Output of a DFT surrogate for materials that may not exist (not simulated directly):

When B and Rh on each other's sites in orthorhombic RhPaB$_{4}$ (Pbam) (charge: 0) is calculated with ML-DFT-r2SCAN, the defect formation energy E$_{form}$ of a closely spaced antisite pair is 2.7 eV.
We ran ML-DFT-r2SCAN on Re and C on each other's sites in orthorhombic Re$_{4}$GaC$_{2}$ (Pnnm) (charge: 0) and found that its defect formation energy E$_{form}$ of a closely spaced antisite pair is 4.3 eV.
When Cr and Rh on each other's sites in monoclinic Rh$_{2}$Ni$_{3}$Cr (C2/m) (charge: 0) is calculated with ML-DFT-r2SCAN, the defect formation energy E$_{form}$ of a closely spaced antisite pair is 0.0 eV.
We ran ML-DFT-r2SCAN on Ca and Al on each other's sites in Ca2AlN (Cmcm) (charge: 0) and found that its defect formation energy E$_{form}$ of a closely spaced antisite pair is 2.2 eV.
When Sn and Zr on each other's sites in Pb2ZrSnO6 (Cmm2) (charge: 0) is calculated with ML-DFT-r2SCAN, the defect formation energy E$_{form}$ of a closely spaced antisite pair is 0.0 eV.
When Zr and N on each other's sites in cubic Zr$_{3}$Ta$_{4}$N (Pm$\bar{3}$m) (charge: 0) is calculated with ML-DFT-r2SCAN, the defect formation energy E$_{form}$ of a closely spaced antisite pair is 5.3 eV.
When Ag and Al on each other's sites in rhombohedral Ag$_{4}$Ga$_{3}$Al$_{2}$MgTb$_{4}$ (R3m) (charge: 0) is calculated with ML-DFT-r2SCAN, the defect formation energy E$_{form}$ of a closely spaced antisite pair is 0.2 eV.
We ran ML-r²SCAN+rVV10 on Cd and Mg on each other's sites in MgCdSe2 (P21/m) (charge: 0) and found that its defect formation energy E$_{form}$ of a closely spaced antisite pair is -0.1 eV.
We ran ML-DFT-r2SCAN on Au and Pd on each other's sites in PdAu2F8 (P21/c) (charge: 0) and found that its defect formation energy E$_{form}$ of a closely spaced antisite pair is 1.3 eV.
We ran ML-r²SCAN+U on Fe and Gd on each other's sites in gadolinium ferrite perovskite (charge: 0) and found that its defect formation energy E$_{form}$ of a closely spaced antisite pair is 2.9 eV.
When Cd and Zn on each other's sites in monoclinic Cd$_{7}$Zn$_{2}$Ca$_{7}$Te$_{16}$ (P2$_{1}$/m) (charge: 0) is calculated with ML-r²SCAN+rVV10, the defect formation energy E$_{form}$ of a closely spaced antisite pair is -0.1 eV.
We ran ML-DFT-r2SCAN on Rb and Br on each other's sites in tetragonal Rb$_{10}$O$_{3}$Br$_{4}$ (I4/mmm) (charge: 0) and found that its defect formation energy E$_{form}$ of a closely spaced antisite pair is 1.6 eV.
We ran ML-DFT-r2SCAN on Ga and Sn on each other's sites in orthorhombic Sn$_{5}$Ga$_{3}$ (Cmcm) (charge: 0) and found that its defect formation energy E$_{form}$ of a closely spaced antisite pair is 0.1 eV.
We ran ML-DFT-r2SCAN on Rh and Si on each other's sites in cubic rhodium monosilicide (Pm$\bar{3}$m) (charge: 0) and found that its defect formation energy E$_{form}$ of a closely spaced antisite pair is 1.7 eV.
When Cu and Ga on each other's sites in triclinic GaZn$_{4}$Cu$_{7}$ (P$\bar{1}$) (charge: 0) is calculated with ML-DFT-r2SCAN, the defect formation energy E$_{form}$ of a closely spaced antisite pair is 0.0 eV.
When Co and S on each other's sites in KCoS2 (P-3m1) (charge: 0) is calculated with ML-r²SCAN+rVV10, the defect formation energy E$_{form}$ of a closely spaced antisite pair is 5.5 eV.
We ran ML-DFT-r2SCAN on Cu and V on each other's sites in cubic Pt$_{2}$Ir$_{2}$CuVEr (Fm$\bar{3}$m) (charge: 0) and found that its defect formation energy E$_{form}$ of a closely spaced antisite pair is 0.3 eV.
When Fe and Mg on each other's sites in Mg10FeO11 (P-1) (charge: 0) is calculated with ML-DFT-r2SCAN, the defect formation energy E$_{form}$ of a closely spaced antisite pair is 0.4 eV.
We ran ML-DFT-r2SCAN on Zn and Al on each other's sites in Ti3AlZnCr3 (P1) (charge: 0) and found that its defect formation energy E$_{form}$ of a closely spaced antisite pair is -0.1 eV.
We ran ML-r²SCAN+rVV10 on Te and Bi on each other's sites in rhombohedral Bi$_{2}$BeCs$_{6}$Te (R$\bar{3}$m) (charge: 0) and found that its defect formation energy E$_{form}$ of a closely spaced antisite pair is 0.3 eV.
When Co and Si on each other's sites in ZrCo2Si2 (I4/mmm) (charge: 0) is calculated with ML-DFT-r2SCAN, the defect formation energy E$_{form}$ of a closely spaced antisite pair is 2.8 eV.
We ran ML-DFT-r2SCAN on Ag and Au on each other's sites in Ca2Au2Ag (C2/c) (charge: 0) and found that its defect formation energy E$_{form}$ of a closely spaced antisite pair is 0.2 eV.
We ran ML-r²SCAN+U on Cr and Au on each other's sites in rhombohedral CrAuSe$_{2}$ (R$\bar{3}$m) (charge: 0) and found that its defect formation energy E$_{form}$ of a closely spaced antisite pair is 3.0 eV.
When Fe and Sn on each other's sites in CuAl2-type iron distannide (charge: 0) is calculated with ML-DFT-r2SCAN, the defect formation energy E$_{form}$ of a closely spaced antisite pair is 2.8 eV.